Values estimated by a neural network (not calculations):

At the ML-r2SCAN level, Cs1 I3 O13 V2 (space group No. 46) shows an effective hole mass for density of states calculations of 3.7 m0.
According to ML-r2SCAN, Rb2VO3 (space group Cmce) has an effective hole mass for density of states calculations of 15 m0.